Estimated by a model fitted to DFT

zinc-blende gallium arsenide, Sc-Cu pair (Sc_Ga–Cu_Ga) by surrogate HSE06 (remark: shallow levels aren't counted) => (0/-1) thermodynamic transition level above the valence band edge 0.18 eV
wurtzite BeO (P63mc), Si on Be's site next to interstitial Na by ML-HSE06 (remark: shallow levels aren't counted) => (+3/+1) thermodynamic transition level above the valence band edge 5.36 eV
cubic Y2O3 (Ia-3), Ge on Y's site next to interstitial vanadium (V, which isn't a vacancy) by ML-predicted HSE06 (remark: shallow levels aren't counted) => (0/-1) thermodynamic transition level above the valence band edge 4.43 eV
wurtzite gallium nitride (P63mc, No. 186), pair made of interstitial vanadium and a Ta-on-Ga substitution by estimated HSE06 (remark: shallow levels aren't counted) => (+4/+3) thermodynamic transition level above the valence band edge 1.27 eV
theta-alumina, N-C pair (N_O–C_O) by ML-predicted HSE06 (remark: shallow levels aren't counted) => (-1/-2) thermodynamic transition level above the valence band edge 5.19 eV
beta-Si3N4 (P63/m), Mg on Si's site next to Mn on Si's site by ML-estimated HSE06 (remark: shallow levels aren't counted) => (-2/-3) thermodynamic transition level above the valence band edge 3.45 eV
zinc-blende indium phosphide, vacancy-B pair (V_P–B_In) by ML-predicted HSE06 (remark: shallow levels aren't counted) => (+3/+1) thermodynamic transition level above the valence band edge 0.37 eV
diamond cubic silicon (Fd-3m, No. 227), Ti-Ag pair (Ti_Si–Ag_Si) by ML-HSE06 (remark: shallow levels aren't counted) => (+1/0) thermodynamic transition level above the valence band edge 0.18 eV
β-Ga2O3 (C2/m), Si on Ga's site next to interstitial Mn by estimated HSE06 (remark: shallow levels aren't counted) => (+4/+3) thermodynamic transition level above the valence band edge 1.14 eV
zinc-blende Si0.5Ge0.5, O-W pair (O_i–W_Si), modeled as an ordered alloy by surrogate HSE06 (remark: shallow levels aren't counted) => (+2/+1) thermodynamic transition level above the valence band edge 0.27 eV
zinc-blende ZnS (F-43m, No. 216), Na-C pair (Na_Zn–C_S) by estimated HSE06 (remark: shallow levels aren't counted) => (-1/-2) thermodynamic transition level above the valence band edge 1.78 eV
monoclinic zirconia, Si-Sc pair (Si_O–Sc_Zr) by ML-HSE06 (remark: shallow levels aren't counted) => (-2/-3) thermodynamic transition level above the valence band edge 3.64 eV
HfZrO4 (Pc), Fe on Hf's site next to Ge on Hf's site, an ordered alloy by ML-estimated HSE06 (remark: shallow levels aren't counted) => (+1/0) thermodynamic transition level above the valence band edge 0.82 eV
C (Fd-3m), F on C's site next to Si on C's site by ML-predicted HSE06 (remark: shallow levels aren't counted) => (-1/-2) thermodynamic transition level above the valence band edge 4.39 eV
rutile germanium dioxide, Be-Si pair (Be_i–Si_O) by ML-estimated HSE06 (remark: shallow levels aren't counted) => (+2/+1) thermodynamic transition level above the valence band edge 1.89 eV
ceria (CeO2) (Fm-3m), Mg on Ce's site next to interstitial Cu by ML-HSE06 (remark: shallow levels aren't counted) => (+2/+1) thermodynamic transition level above the valence band edge 0.66 eV
tungstenite (tungsten disulfide) (P63/mmc, No. 194), Fe-Re pair (Fe_i–Re_W) by surrogate HSE06 (remark: shallow levels aren't counted) => (+1/0) thermodynamic transition level above the valence band edge 1.23 eV
rutile tin dioxide (P42/mnm, No. 136), F-Ca pair (F_O–Ca_Sn) by ML-HSE06 (remark: shallow levels aren't counted) => (+1/0) thermodynamic transition level above the valence band edge 0.58 eV
2H-tungsten diselenide (P63/mmc, No. 194), Ti-Li pair (Ti_W–Li_W) by ML-HSE06 (remark: shallow levels aren't counted) => (-1/-2) thermodynamic transition level above the valence band edge 0.84 eV
h-boron nitride (P63/mmc, No. 194), S-F pair (S_N–F_N) by ML-estimated HSE06 (remark: shallow levels aren't counted) => (+1/0) thermodynamic transition level above the valence band edge 4.12 eV
3C-SiC (F-43m), B on Si's site next to Se on Si's site by ML-predicted HSE06 (remark: shallow levels aren't counted) => (+1/0) thermodynamic transition level above the valence band edge 2.13 eV
ferroelectric orthorhombic hafnium oxide, Si-Lu pair (Si_Hf–Lu_Hf) by ML-predicted HSE06 (remark: shallow levels aren't counted) => (+2/+1) thermodynamic transition level above the valence band edge 0.42 eV
B4 zinc oxide, Se-Cu pair (Se_O–Cu_Zn) by ML-HSE06 (remark: shallow levels aren't counted) => (+2/+1) thermodynamic transition level above the valence band edge 0.17 eV
cubic CaF2 (calcium fluoride) (Fm-3m, No. 225), O-Hf pair (O_F–Hf_Ca) by ML-predicted HSE06 (remark: shallow levels aren't counted) => (+1/0) thermodynamic transition level above the valence band edge 8.13 eV
zinc-blende ZnSe (F-43m), Re on Zn's site next to interstitial N by surrogate HSE06 (remark: shallow levels aren't counted) => (+2/+1) thermodynamic transition level above the valence band edge 0 eV
alpha-quartz SiO2 (P3221), Al on Si's site next to interstitial Cr by ML-predicted HSE06 (remark: shallow levels aren't counted) => (0/-1) thermodynamic transition level above the valence band edge 5.92 eV
bixbyite indium oxide, In-F pair (In_i–F_O) by ML-HSE06 (remark: shallow levels aren't counted) => (+1/0) thermodynamic transition level above the valence band edge 2.54 eV
2H-aluminum nitride, Fe-Be pair (Fe_Al–Be_Al) by ML-HSE06 (remark: shallow levels aren't counted) => (-1/-2) thermodynamic transition level above the valence band edge 3.94 eV
hexagonal La2O3 (P-3m1), Al on La's site next to interstitial Cl by ML-HSE06 (remark: shallow levels aren't counted) => (0/-1) thermodynamic transition level above the valence band edge 2.68 eV
zinc-blende boron arsenide, O-F pair (O_i–F_As) by ML-HSE06 (remark: shallow levels aren't counted) => (0/-1) thermodynamic transition level above the valence band edge 1.47 eV
tetragonal HfSiO4 (hafnium silicate) (I41/amd, No. 141), F-Ta pair (F_i–Ta_Si) by surrogate HSE06 (remark: shallow levels aren't counted) => (0/-1) thermodynamic transition level above the valence band edge 5.92 eV
cubic scandium oxide (Ia-3, No. 206), F-As pair (F_i–As_Sc) by estimated HSE06 (remark: shallow levels aren't counted) => (-1/-3) thermodynamic transition level above the valence band edge 4.76 eV